Estimated by a model fitted to DFT

estimated HSE06 gives Ta occupying one Hf site in the first coordination shell of an interstitial C atom in HfO2 (Pca21) a binding energy (positive if they attract) (between neutral defects) of 1.68 eV.
ML-predicted HSE06 predicts that phosphorus on the silicon site next to palladium replacing a silicon atom in 3C-SiC has a binding energy with pair and constituents neutral of 1.8 eV.
estimated HSE06 gives the N-on-O substitution immediately neighbouring the Ba_Zr substitutional defect in baddeleyite (ZrO2) (remark: shallow levels aren't counted) a E(+3/+2) − E_VBM of 1.51 eV.